Rough figures, taken from calculations and perturbed at random

crystal; space group; system; method; remark; result
hexagonal La2O3; P-3m1; Hf on La's site next to N on O's site; approximate HSE06; -; association energy (Hf_La^• + N_O′ -> (Hf_La–N_O)^×, positive means attraction) 0.74 eV
baddeleyite-type hafnium oxide; -; V_Hf–V_O center; approximate HSE06; v_Hf(-4) may not be converged; association energy (V_Hf′′′′ + V_O^•• -> (V_Hf–V_O)′′, positive means attraction) 3.46 eV
beta-gallium oxide; C2/m, monoclinic; N_O–Zn_Ga center; approximate HSE06; "N_O–Zn_Ga(+1) is lower with its parts further apart; N_O–Zn_Ga(+1) has rearranged away from the named sites; the host may rearrange around N_O–Zn_Ga(+1)"; association energy (N_O^•• + Zn_Ga′ -> (N_O–Zn_Ga)^•, positive means attraction) 1.23 eV
α-quartz silica; -; Al_Si–Mg_Si center; approximate HSE06; "the host may rearrange around Al_Si–Mg_Si(+2); the host may rearrange around Mg_Si(+1); a lower state of Mg_Si(+1) may be missing"; association energy (Al_Si^• + Mg_Si^• -> (Al_Si–Mg_Si)^••, positive means attraction) 2.13 eV
ordered Hf0.5Zr0.5O2; Pc, monoclinic; W_Hf–V_Hf center, chemically ordered alloy; approximate HSE06; "W_Hf–v_Hf can rearrange into a lower defect; v_Hf can rearrange into a lower defect; a level of W_Hf–v_Hf may be missing"; association energy (W_Hf^• + V_Hf′′′′ -> (W_Hf–V_Hf)′′′, positive means attraction) 1.12 eV
alpha-alumina; R-3c, rhombohedral; Ga_Al–Zr_Al center; approximate HSE06; -; association energy (neutral pair from neutral constituents, positive means attraction) 0.09 eV
diamond cubic silicon; Fd-3m, cubic; C_Si–In_Si center; approximate HSE06; -; association energy (neutral pair from neutral constituents, positive means attraction) 0.83 eV
4H-SiC; P63mc; B on C's site next to P on C's site; approximate HSE06; -; association energy (Fermi level at the valence band maximum, positive means attraction) 0.77 eV
wurtzite gallium nitride; P6_3mc, hexagonal; Li_Ga–Be_i center; approximate HSE06; Li_Ga–Be_i can rearrange into a lower defect; association energy (Li_Ga′ + Be_i^•• -> (Li_Ga–Be_i)^•, positive means attraction) 3.1 eV
β-silicon nitride; -; Si_N–Si_N center; approximate HSE06; -; association energy (Si_N^• + Si_N^• -> (Si_N–Si_N)^••, positive means attraction) 0.44 eV
rhombohedral perovskite lanthanum aluminate; -; Hf_Al–V_O center; approximate HSE06; -; association energy (neutral pair from neutral constituents, positive means attraction) 0.6 eV
diamond (carbon); -; As_C–Be_C center; approximate HSE06; -; association energy (Fermi level in the middle of the gap, positive means attraction) 2.16 eV